β-Al0.25In0.25Ga1.5O3/β-In0.25Ga1.75O3 on β-AlIn0.5Ga0.5O3(−201) / an ML model of a dielectric-dependent hybrid + SOC (remark: this method failed a lab check) / electron barrier from the first layer into the second -0.14 eV
Bi2CuSi [I-42d], (100) surface plane / ML-r2SCAN+rVV10 / work function 4.29 eV
Pb3O4(110) grown on NaYS2(0001) / ML-r2SCAN+rVV10 with HSE06 band edges / valence offset (film less substrate) -0.24 eV
Bi4C3Pb2Zr6 [C2/m] / ML-DFT (PBEsol) / resistivity at 300 K 30.9 μΩ cm
ordered PtTe0.25Se0.75 [P3m1] / ML-r2SCAN meta-GGA / bulk modulus 54 GPa
Ce2MgCu2 [P4/mbm], (211) surface / ML-DFT (PBEsol) / work function 3.17 eV
a-SiO2 covered by CoSc / ML-r2SCAN meta-GGA (remark: a learned potential made the glass; this method failed a lab check) / effective work function 3.30 eV
Sc2SeTe2 [Cmc2_1] / an ML model of an optimally tuned hybrid with spin-orbit coupling / estimated band gap 1.11 eV
Br7KTl2 [P2_1/c], (010) surface plane, from the bulk band edges / ML-r2SCAN+rVV10 / ionization potential 7.19 eV
YSe(100)/Sr3SiO(010) / ML-r2SCAN+rVV10 with HSE06 band edges (remark: this method failed a lab check) / electron barrier 0.57 eV
a-Hf0.08Ge0.38Te0.35Se0.19 / ML-r2SCAN meta-GGA (remark: a learned potential made the glass) / static dielectric constant 23.8
Cu5In28La4Mg15 [Imm2], (051) surface plane / ML-r2SCAN meta-GGA / work function 3.91 eV
ordered Cs1.5Na0.5Se [Ibam], temperature: 300 / ML-r2SCAN+rVV10 / mean lattice thermal conductivity with one isotope of each element at 300 K by the Boltzmann equation in r2SCAN 0.62 W/(m K)
monolayer SnO contacted by NbC(100) / ML-r2SCAN+rVV10 / unrelaxed work of separation 0.66 J/m²
Al(110) on top of Zr2Ni(101) / ML-r2SCAN+rVV10 (remark: this method failed a lab check) / work of separation 3.52 J/m²
tin in tungsten at 650 K / ML-r2SCAN meta-GGA / free energy of segregation to grain boundaries -1.54 eV